| Compound | Space group | System | Functional | Result |
|---|---|---|---|---|
| AgB<sub>2</sub>IrPt<sub>11</sub> | No. 181 | (11-20) face | an ML model of the study of adsorption in HSE06 (starting from r²SCAN's structures) | energy of hydrogen adsorption with the Heyd–Scuseria–Ernzerhof (HSE06) functional -0.83 eV |
| La2Cu5Sn3 | C2/c | (001) surface | ML-DFT-r2SCAN | r²SCAN adsorption energy of N -0.57 eV |
| PdSb<sub>18</sub>Te<sub>9</sub> | No. 10 | (10-1) face | an ML model of the study of adsorption in HSE06 (starting from r²SCAN's structures) | adsorption energy E<sub>ads</sub> of OH calculated with the HSE06 hybrid functional 0.48 eV |
| Sr3Au3Ga2 | Cmcm | (130) surface | ML-RPBE | DFT-RPBE adsorption energy E<sub>ads</sub> of H -0.22 eV |
| TaPO | No. 129 | (001) face | an ML model of the study of adsorption in HSE06 (starting from r²SCAN+rVV10's structures) | energy of hydrogen adsorption with the Heyd–Scuseria–Ernzerhof (HSE06) functional -0.12 eV |
| Hf<sub>4</sub>GeSb<sub>7</sub> | No. 6 | (11-2) face | an ML model of the study of adsorption in HSE06 (starting from r²SCAN's structures) | adsorption energy E<sub>ads</sub> of OH calculated with the HSE06 hybrid functional -1.46 eV |
| Se3VN | Cmcm | (112) surface | ML-RPBE | DFT-RPBE adsorption energy E<sub>ads</sub> of H -0.09 eV |
| Ti<sub>3</sub>TeSe<sub>5</sub> | No. 156 | (0001) face | ML-RPBE | DFT-RPBE adsorption energy E<sub>ads</sub> of H 0.58 eV |
| Rh<sub>4</sub>Sn<sub>5</sub> | No. 116 | (112) face | ML-DFT-r2SCAN | r²SCAN adsorption energy of Cl -1.17 eV |
| AuSn5Ge | R-3m | (01-15) surface | ML-RPBE | DFT-RPBE adsorption energy E<sub>ads</sub> of H 0.23 eV |
| Pt<sub>5</sub>Cu | No. 65 | (131) face | an ML model of the study of adsorption in HSE06 (starting from r²SCAN's structures) | adsorption energy E<sub>ads</sub> of CO calculated with the HSE06 hybrid functional -1.95 eV |
| CoTeSe<sub>2</sub> | No. 12 | (100) face | ML-RPBE | ΔE_NH<sub>2</sub>* (RPBE) 0.74 eV |
| Ti<sub>2</sub>CuC | No. 63 | (171) face | ML-RPBE | DFT-RPBE adsorption energy E<sub>ads</sub> of N -1.99 eV |
| CoMn<sub>2</sub>Te<sub>4</sub> | No. 12 | (310) face | ML-RPBE | DFT-RPBE adsorption energy E<sub>ads</sub> of O 1.26 eV |
| Ir<sub>3</sub>SiSb | No. 51 | (001) face | an ML model of the study of adsorption in HSE06+D4 (starting from r²SCAN's structures) | adsorption energy E<sub>ads</sub> of CH<sub>3</sub> calculated using HSE06 with the D4 dispersion correction 0.52 eV |
| Au2VGa | Fm-3m | (110) surface | an ML model of the study of adsorption in HSE06+D4 (starting from r²SCAN's structures) | oxygen adsorption energy E<sub>ads</sub> at the HSE06-D4 level -0.81 eV |
| CoTaO4 | C2/m | (001) face | an ML model of the study of adsorption in HSE06+D4 (starting from r²SCAN's structures) | adsorption energy E<sub>ads</sub> of NH<sub>3</sub> calculated using HSE06 with the D4 dispersion correction -1.77 eV |
| LaTiO<sub>3</sub> (lanthanum titanium trioxide) | No. 221 | (111) face | ML-RPBE | DFT-RPBE adsorption energy E<sub>ads</sub> of Cl -2.83 eV |
| Ti<sub>2</sub>MnSi<sub>2</sub> | No. 127 | (211) face | ML-RPBE | DFT-RPBE adsorption energy E<sub>ads</sub> of H -0.83 eV |
| RuSe<sub>2</sub> (ruthenium diselenide) | No. 62 | (001) face | ML-BEEF-vdW, on RPBE's structures | E<sub>ads</sub> of CO (BEEF-vdW) -1.36 eV |
| Cu4Au | R-3m | (0001) surface | ML-RPBE | DFT-RPBE adsorption energy E<sub>ads</sub> of O 1.89 eV |
| BaNi<sub>4</sub>As<sub>2</sub> | No. 136 | (100) face | ML-RPBE | ΔE_CH<sub>3</sub>* (RPBE) 0.73 eV |
| MgZn<sub>3</sub>S<sub>4</sub> | No. 215 | (100) face | an ML model of the study of adsorption in HSE06 (starting from r²SCAN's structures) | adsorption energy E<sub>ads</sub> of COOH calculated with the HSE06 hybrid functional 0.57 eV |
| Mo<sub>4</sub>N<sub>3</sub>H | No. 194 | (10-12) face | ML-RPBE | DFT-RPBE adsorption energy E<sub>ads</sub> of O -1.27 eV |